formula  space group  case  functional  remark  result
BaSnO3/SrZr0.25Hf0.75O3 on SrHf0.5Sn0.5O3(001)  -  -  an ML model of a dielectric-dependent hybrid + SOC  this method failed a lab check  hole barrier from the first layer into the second -0.1 eV
TiO2 (101) (P4_2/mnm)/cubic BaSnO3 (100) heterointerface  -  -  ML-r2SCAN+rVV10 with HSE06 band edges  -  valence offset (film less substrate) 0.8 eV
bcc W (111)/tetragonal CaHI (001) contact  -  -  ML-r2SCAN+rVV10 with HSE06 band edges  this method failed a lab check  electron barrier 0.6 eV
Zr17H10BrNO3  P-1  -  ML-r2SCAN+rVV10  -  estimated band gap 0.0 eV
Mg2Cr2S5  Pmc2_1  -  ML-r2SCAN+rVV10  -  electron effective mass 1.3 m_e
Sr0.5Ca0.5Hf0.25Sn0.75O3/CaHfO3 on NdScO3(001)  -  -  an ML model of a dielectric-dependent hybrid + SOC  this method failed a lab check  electron barrier from the first layer into the second 1.5 eV
BaHf0.25Ti0.75O3/KTaO3 on PrScO3(001)  -  -  an ML model of a dielectric-dependent hybrid + SOC  this method failed a lab check  hole barrier from the first layer into the second 0.1 eV
AsP3Pt4O14  Fd-3m  -  ML-r2SCAN+U  -  static dielectric constant 12
V2(PO4)(P2O7)  P-1  -  ML-HSE06  -  estimated band gap 1.5 eV
Sr4RhNbO8  Cmmm  -  ML-r2SCAN  -  shear modulus 71 GPa
Fm-3m Al(100) on R-3c FeBO3(10-14)  -  -  ML-r2SCAN+rVV10 with HSE06 band edges  this method failed a lab check  electron barrier 1.0 eV
Bi6TeO12  R-3  F on O's site  ML-HSE06  further charges may be stable  transition level above valence band (+1/0) 2.6 eV
Cu2AsPS4  Pmn2_1  As_i, in the growth that favours it most  ML-r2SCAN with HSE06 band edges  further charges may be stable  formation energy with Fermi level in mid gap 2.4 eV
LaAl0.75Sc0.25O3/PbZr0.25Ge0.75O3 on KTaO3(001)  -  -  an ML model of a dielectric-dependent hybrid + SOC  this method failed a lab check  electron barrier from the first layer into the second -2.0 eV
LaNbO4  C2/c  Ce on La's site  ML-r2SCAN with HSE06 band edges  further charges may be stable  transition level above valence band (+1/0) 2.8 eV
amorphous yttrium zirconium oxynitride (Zr/(Y+Zr) = 0.4, N/(N+O) = 0.39)  -  -  ML-r2SCAN  a learned potential made the glass  static dielectric constant 23